Surrogate-model predictions

Within ML-predicted r2SCAN+rVV10, the Ga2Te5(100)/RbDyS2(0001) interface is found to have a work of separation of 0.32 J/m².
Within ML-predicted r2SCAN+rVV10, Fe(110) on LaOBr(001) (matlockite structure) (remark: this method failed a lab check: a work of adhesion's change between two substrates) is found to have a work of separation of 0.65 J/m².
the YNi2(100)/Gd2Ti2O7(100) interface was studied in ML-predicted r2SCAN+rVV10 (remark: this method failed a lab check: work of separation), where its work of separation equals 2.73 J/m².
Within ML-predicted r2SCAN+rVV10, P-3m1 Ta2C(0001) on Im-3m Ta(111) is found to have a work of separation of 4.6 J/m².
Within ML-predicted r2SCAN+rVV10, the Ag2SeO4(011)/Ge3N4(10-10) interface is found to have a work of separation of 1.69 J/m².
the InGaAs2(100) [zincblende (110)]/CdSnP2(110) interface was studied in ML-predicted r2SCAN+rVV10, where its work of separation equals 1.62 J/m².
Within ML-predicted r2SCAN+rVV10, the PtIn2(111)/CoGa3(111) interface is found to have a work of separation of 1.67 J/m².
Within ML-predicted r2SCAN+rVV10, Pbcn FeAl3Si2(110) on F-43m SiC(110) (remark: this method failed a lab check: work of separation) is found to have a work of separation of 2.8 J/m².
Within ML-predicted r2SCAN+rVV10, the Hf(10-11)/PrH2(110) interface is found to have a work of separation of 2.01 J/m².
Within ML-predicted r2SCAN+rVV10, the CuTe(001)/TaRu(110) interface is found to have a work of separation of 1.92 J/m².
the MoSi2(001)/NaInSe2(11-20) interface was studied in ML-predicted r2SCAN+rVV10 (remark: this method failed a lab check: work of separation), where its work of separation equals 1.07 J/m².
Within ML-predicted r2SCAN+rVV10, the Ta5Ge3(110)/Mo(110) interface is found to have a work of separation of 5.23 J/m².